crystal & theory & result \\
\hline
GaSb$_{0.25}$P$_{0.75}$/Al$_{0.875}$In$_{0.125}$As heterojunction, (001) orientation, at the in-plane lattice constant of InP & ML-HSE06+SOC & predicted bandgap of In$_{0.125}$Al$_{0.875}$As 1.70 eV \\
CdTe$_{0.25}$Se$_{0.75}$/Zn$_{0.3125}$Mg$_{0.6875}$Se$_{0.0625}$Te$_{0.9375}$ heterojunction, (110) orientation, at the in-plane lattice constant of CdSe$_{0.75}$Te$_{0.25}$ & ML-HSE06+SOC & predicted bandgap of Zn$_{0.3125}$Mg$_{0.6875}$Se$_{0.0625}$Te$_{0.9375}$ 2.59 eV \\
In0.25Al0.125Ga0.625As/Al0.625Ga0.375As0.9375P0.0625 on In0.875Al0.125As(001) & ML-HSE06+SOC & predicted bandgap of Al$_{0.625}$Ga$_{0.375}$As$_{0.9375}$P$_{0.0625}$ 1.06 eV \\
AlAs/Cd$_{0.75}$Hg$_{0.25}$S heterojunction, (110) orientation, at the in-plane lattice constant of MgSe & ML-HSE06+SOC & predicted bandgap of Hg$_{0.25}$Cd$_{0.75}$S 1.55 eV \\
Ge$_{0.25}$Si$_{0.75}$/Sn$_{0.03125}$Si$_{0.96875}$ heterojunction, (001) orientation, at the in-plane lattice constant of Si$_{0.5625}$Ge$_{0.4375}$ & ML-HSE06+SOC & predicted bandgap of Si$_{0.96875}$Sn$_{0.03125}$ 0.86 eV \\
Ga$_{0.25}$Al$_{0.75}$Sb/InAs heterojunction, (001) orientation, at the in-plane lattice constant of AlAs$_{0.125}$Sb$_{0.875}$ & ML-HSE06+SOC & predicted bandgap of InAs 0.254 eV \\
Si0.09375Ge0.90625/Zn0.5Cd0.5S on GaAs(001) & ML-HSE06+SOC & predicted bandgap of Zn$_{0.5}$Cd$_{0.5}$S 2.52 eV \\
In$_{0.6875}$Al$_{0.1875}$Ga$_{0.125}$As/Al$_{0.5625}$In$_{0.4375}$As heterojunction, (001) orientation, at the in-plane lattice constant of GaAs & ML-HSE06+SOC & predicted bandgap of In$_{0.4375}$Al$_{0.5625}$As 1.63 eV \\
In$_{0.1875}$Al$_{0.8125}$As$_{0.3125}$P$_{0.6875}$/Sn$_{0.125}$Ge$_{0.875}$ heterojunction, (001) orientation, at the in-plane lattice constant of GaAs & ML-HSE06+SOC & predicted bandgap of Ge$_{0.875}$Sn$_{0.125}$ 0.307 eV \\
Ga$_{0.5625}$In$_{0.4375}$As/Ga$_{0.625}$In$_{0.375}$As heterojunction, (001) orientation, at the in-plane lattice constant of AlAs$_{0.6875}$Sb$_{0.3125}$ & ML-HSE06+SOC & predicted bandgap of In$_{0.375}$Ga$_{0.625}$As 0.70 eV \\
Ga$_{0.9375}$In$_{0.0625}$P/AlAs heterojunction, (001) orientation, at the in-plane lattice constant of AlP & ML-HSE06+SOC & predicted bandgap of AlAs 1.63 eV \\
In0.125Ga0.875As0.6875P0.3125/In0.6875Al0.3125As0.5P0.5 on GaAs(001) & ML-HSE06+SOC & predicted bandgap of In$_{0.6875}$Al$_{0.3125}$As$_{0.5}$P$_{0.5}$ 1.58 eV \\
ZnSe/MgSe$_{0.0625}$S$_{0.9375}$ heterojunction, (001) orientation, at the in-plane lattice constant of Al$_{0.3125}$Ga$_{0.6875}$As & ML-HSE06+SOC & predicted bandgap of MgS$_{0.9375}$Se$_{0.0625}$ 4.40 eV \\
In$_{0.25}$Al$_{0.75}$As$_{0.125}$P$_{0.875}$/Hg$_{0.0625}$Zn$_{0.5625}$Cd$_{0.375}$Se$_{0.9375}$Te$_{0.0625}$ heterojunction, (001) orientation, at the in-plane lattice constant of GaP & ML-HSE06+SOC & predicted bandgap of Hg$_{0.0625}$Zn$_{0.5625}$Cd$_{0.375}$Se$_{0.9375}$Te$_{0.0625}$ 1.44 eV \\
In0.25Ga0.75As0.125Sb0.875/Al0.625Ga0.375Sb on GaSb(110) & ML-HSE06+SOC & predicted bandgap of Al$_{0.625}$Ga$_{0.375}$Sb 1.26 eV \\
Al$_{0.125}$Ga$_{0.875}$As$_{0.4375}$Sb$_{0.5625}$/In$_{0.5}$Al$_{0.5}$As$_{0.5}$Sb$_{0.5}$ heterojunction, (001) orientation, at the in-plane lattice constant of In$_{0.75}$Al$_{0.25}$As & ML-HSE06+SOC & predicted bandgap of In$_{0.5}$Al$_{0.5}$As$_{0.5}$Sb$_{0.5}$ 1.07 eV \\